A fitted model's guesses for known or invented materials (not calculations)

We ran ML-r2SCAN shifted to the HSE06 gap on cubic RbNbN2 (P213) and found that its long-wavelength limit of the optical refractive index n_∞ is 2.34.